Rough figures, taken from calculations and perturbed at random.

For Sn on In's site next to interstitial H in zinc-blende InP (F-43m), the transition level (2+/0) above E$_v$ expected from approximate r2SCAN is 0.4 eV.
The short answer is that the approximate dielectric-dependent hybrid + SOC valence band offset (La$_{0.5}$Y$_{0.5}$InO$_3$ relative to LaScO$_3$) for the Y$_{0.5}$La$_{0.5}$InO$_3$/lanthanum scandate heterojunction grown on LaScO$_3$(001) is about 0.27 eV.
As for Li migration by the interstitial mechanism in C (Fd-3m, diamond-cubic, charge +1), the migration barrier for 3D diffusion with approximate r2SCAN comes out at about 1.94 eV.
This section concerns Cu migration by the vacancy mechanism in Nb (Im-3m, bcc, on Nb's site, paired with a vacancy of Nb), whose max. E$_{TS}$ over solute jumps in approximate r2SCAN is 0.89 eV.
The approximate r2SCAN+rVV10 with HSE06 band edges prediction for the valence band offset (HfNCl relative to PtO$_2$) of PtO2 on HfNCl (remark: this method failed a lab check: barrier for holes) is -0.03 eV.
For a system consisting of indium in titanium at 750 K, the approximate r2SCAN GB segregation free energy is about -0.21 eV.
In this work, the transition level (0/2-) above E$_v$ for the (H$_{i}$ + Ge$_{La}$) complex in A-lanthanum oxide (remark: the host may rearrange around Ge_La–H_i(0); the host may rearrange around Ge_La–H_i(-2)) at the approximate r2SCAN level is 2.7 eV.
[approximate HSE06] The pair binding energy (neutral defects, positive if bound) for the (C$_{O}$ + Be$_{Ga}$) complex in β-gallium oxide is about 1.14 eV.
Density functional theory with approximate PBE0 puts the pair binding energy (Zn$_{Ga}^{×}$ + Li$_{i}^{•}$ -> (Zn$_{Ga}$–Li$_{i}$)$^{•}$, positive if bound) for Zn on Ga's site next to interstitial Li in beta-Ga2O3 (C2/m) at about 0.5 eV.
The approximate r2SCAN migration barrier for 3D diffusion for Mo$_{i}$ migration in zincblende zinc telluride (No. 216, net charge 0) (remark: The search reached its limit of time before it had tried every likely hop, so a lower path is likelier than usual; At the highest saddle the closed shell isn't the lowest electronic state; If the spin changes on the way, to 4 unpaired electrons, the barrier in r2SCAN could be as low as 0.58 eV; If the spin changes on the way, to 4 unpaired electrons, the barrier in HSE06 could be as low as 0.59 eV; If the spin changes on the way, to 2 unpaired electrons, the barrier in r2SCAN in the smaller cell could be as low as 1.16 eV) is about 2.49 eV.
Property: conduction band offset (AlAs relative to In$_{0.5}$Al$_{0.125}$Ga$_{0.375}$P); system: the In$_{0.5}$Al$_{0.125}$Ga$_{0.375}$P/aluminum arsenide heterojunction grown on AlAs(001); approximate HSE06 + SOC value: about -0.10 eV.
Next is monolayer tin disulfide stacked on monolayer Bi$_2$Te$_2$Se, where approximate r2SCAN+rVV10 with HSE06 band edges puts the conduction band offset (SnS$_2$ relative to Bi$_2$Te$_2$Se) at about 0.1 eV.
As for the (Si$_{La}$ + F$_{O}$) complex in A-type lanthanum oxide (remark: some electrons of F_O–Si_La(-5) may be the host's own; F_O–Si_La(-5) may not be converged; the host may rearrange around F_O–Si_La(-5)), the metastable transition level (4-/5-) below E$_c$ with approximate HSE06 comes out at about 0.5 eV.
Note that the approximate r2SCAN+rVV10 with HSE06 band edges valence band offset (MoSi$_2$N$_4$ relative to Sb$_2$Te$_3$) for monolayer antimony telluride stacked on monolayer MoSi$_2$N$_4$ (remark: this method failed a lab check: barrier for holes) is -1.32 eV.
